Learned estimates of DFT results for possibly hypothetical materials (not calculations)

When amorphous SiO2/HfO2 with an oxide layer of 50% C and 50% Nb, at 10.9×10¹⁴ cations/cm² is calculated with ML-r2SCAN (remark: a learned potential made the glass; this method failed a lab check; the HfO2 is largely crystalline), the threshold shift is -0.351 V. We ran ML-r2SCAN on the a-SiO2/a-HfO2 heterostructure with a ternary oxide interlayer of 75 cation% Rb and 25 cation% Mg (remark: a learned potential made the glass; this method failed a lab check; the HfO2 is largely crystalline) and found that its threshold shift is -1.785 V.